# Predictions of a model fitted to DFT for known or invented materials

| compound | space group | method | E_form (SOC) [eV atom⁻¹] |
|---|---|---|---|
| TiGa4Mo | F-43m, no. 216 | ML-r2SCAN | -0.14 |
| Sr3Au2In9 | Immm, no. 71 | ML-r2SCAN | -0.50 |